Q: What does ML-r2SCAN with HSE06 band edges give for F on O's site in LiBO2 in I-42d (in the growth that favours it most) (remark: further charges may be stable)?
A: The energy of defect formation with the Fermi level at the gap centre is 1.70 eV.

Task: estimate the ML-r2SCAN+rVV10 with HSE06 band edges result for an Al dopant on a Mg site in tetragonal MgCdZn$_2$Se$_4$ in I-42m (optimal growth conditions for forming the defect) (remark: further charges may be stable).
Answer: energy of defect formation with the Fermi level at the gap centre -0.45 eV

Q: What does an ML model of the study of a defect (r2SCAN, against HSE06's band edges) give for Ca on Hg's site in Hg2Nb2O7 in C2/c (remark: further charges may be stable)?
A: The formation energy of the defect with the Fermi level at mid-gap, under growth conditions that favour it is 0.49 eV.

Task: estimate the ML model of the study of a defect (r2SCAN, against HSE06's band edges) result for a Li dopant on a Zn site in monoclinic ZnH$_2$C$_4$O$_4$ in C2/c (remark: further charges may be stable).
Answer: formation energy of the defect with the Fermi level at mid-gap, under growth conditions that favour it 0.93 eV

Task: estimate the ML-r2SCAN with HSE06 band edges result for an O dopant on an As site in rhombohedral ZnGaAsS in R3m (optimal growth conditions for forming the defect) (remark: further charges may be stable).
Answer: energy of defect formation with the Fermi level at the gap centre 1.85 eV

Task: estimate the ML model of the study of a defect (r2SCAN, against HSE06's band edges) result for a H interstitial in antifluorite Mg$_2$C (remark: further charges may be stable).
Answer: formation energy of the defect with the Fermi level at mid-gap, under growth conditions that favour it 0.70 eV

Task: estimate the ML-r2SCAN with HSE06 band edges result for a Li dopant on a Sr site in orthorhombic SrCa(CO$_3$)$_2$ in Pmc2$_1$ (optimal growth conditions for forming the defect) (remark: further charges may be stable).
Answer: energy of defect formation with the Fermi level at the gap centre -0.15 eV

Q: What does ML-r2SCAN+rVV10 with HSE06 band edges give for a N dopant on an O site in monoclinic Sn$_3$O$_4$ in P2$_1$/c (optimal growth conditions for forming the defect) (remark: further charges may be stable)?
A: The energy of defect formation with the Fermi level at the gap centre is 1.77 eV.

Task: estimate the ML-r2SCAN with HSE06 band edges result for a Ni dopant on a Mg site in hexagonal Sr$_3$MgSb$_2$O$_9$ in P6$_3$/mmc (optimal growth conditions for forming the defect) (remark: further charges may be stable).
Answer: energy of defect formation with the Fermi level at the gap centre 0.06 eV

Task: estimate the ML model of the study of a defect (r2SCAN, against HSE06's band edges, with one trapped carrier's self-interaction removed) result for a vacant Na site in tetragonal NaAlGeZrN$_4$ in I-4 (remark: further charges may be stable).
Answer: formation energy of the defect with the Fermi level at mid-gap, under growth conditions that favour it 1.59 eV

Q: What does an ML model of the study of a defect (r2SCAN, against HSE06's band edges) give for Mn on Zn's site in ZnSnP2 in I-42d (remark: further charges may be stable)?
A: The formation energy of the defect with the Fermi level at mid-gap, under growth conditions that favour it is 0.23 eV.

Q: What does an ML model of the study of a defect (r2SCAN, against HSE06's band edges) give for a H interstitial in triclinic In$_4$Sn$_3$O$_{12}$ in P-1 (remark: further charges may be stable)?
A: The formation energy of the defect with the Fermi level at mid-gap, under growth conditions that favour it is -0.87 eV.

Task: estimate the ML model of the study of a defect (r2SCAN, against HSE06's band edges) result for a Li interstitial in monoclinic FeP$_4$ in C2/c (remark: further charges may be stable).
Answer: formation energy of the defect with the Fermi level at mid-gap, under growth conditions that favour it 1.32 eV

Q: What does ML-r2SCAN with HSE06 band edges give for a Cl dopant on an O site in monoclinic Ba$_4$Ga$_2$O$_7$ in P2$_1$/c (optimal growth conditions for forming the defect) (remark: further charges may be stable)?
A: The energy of defect formation with the Fermi level at the gap centre is 1.01 eV.

Task: estimate the ML-r2SCAN with HSE06 band edges result for a La interstitial in orthorhombic Cd$_3$ZnO$_4$ in Pmn2$_1$ (optimal growth conditions for forming the defect) (remark: further charges may be stable).
Answer: energy of defect formation with the Fermi level at the gap centre -0.21 eV

Task: estimate the ML-r2SCAN with HSE06 band edges result for a S dopant on an O site in cubic BaLa$_2$O$_4$ in Fd-3m (optimal growth conditions for forming the defect) (remark: further charges may be stable).
Answer: energy of defect formation with the Fermi level at the gap centre 1.42 eV

Q: What does ML-r2SCAN with HSE06 band edges give for the Bi self-interstitial in trigonal Lu$_3$In$_3$Bi$_2$O$_{12}$ in P-3m1 (optimal growth conditions for forming the defect) (remark: further charges may be stable)?
A: The energy of defect formation with the Fermi level at the gap centre is 3.74 eV.

Task: estimate the ML-r2SCAN with HSE06 band edges result for a La dopant on a Ba site in fresnoite (Ba$_2$TiSi$_2$O$_8$) (optimal growth conditions for forming the defect) (remark: further charges may be stable).
Answer: energy of defect formation with the Fermi level at the gap centre -0.95 eV

Q: What does an ML model of the study of a defect (r2SCAN+rVV10, against HSE06's band edges) give for a Sb dopant on a Ge site in triclinic Ge$_4$SeS$_3$ in P-1 (remark: further charges may be stable)?
A: The formation energy of the defect with the Fermi level at mid-gap, under growth conditions that favour it is 0.79 eV.

Q: What does ML-r2SCAN with HSE06 band edges give for Sb on P's site in Ga3AlP4 in P-43m (in the growth that favours it most) (remark: further charges may be stable)?
A: The energy of defect formation with the Fermi level at the gap centre is 0.60 eV.

Task: estimate the ML-r2SCAN with HSE06 band edges result for a Tb dopant on a Gd site in triclinic GdNb$_2$O$_6$ in P-1 (optimal growth conditions for forming the defect) (remark: further charges may be stable).
Answer: energy of defect formation with the Fermi level at the gap centre 0.05 eV

Task: estimate the ML-r2SCAN with HSE06 band edges result for F on O's site in MgSiO3 in C2/c (in the growth that favours it most) (remark: further charges may be stable).
Answer: energy of defect formation with the Fermi level at the gap centre 0.41 eV

Q: What does ML-r2SCAN with HSE06 band edges give for a C dopant on a N site in monoclinic Mg$_2$NbN$_3$ in C2/c (optimal growth conditions for forming the defect) (remark: further charges may be stable)?
A: The energy of defect formation with the Fermi level at the gap centre is 1.73 eV.

Task: estimate the ML model of the study of a defect (r2SCAN+rVV10, against HSE06's band edges) result for a N interstitial in monoclinic Ag$_2$CdSnTe$_3$S in Cm (remark: further charges may be stable).
Answer: formation energy of the defect with the Fermi level at mid-gap, under growth conditions that favour it 3.72 eV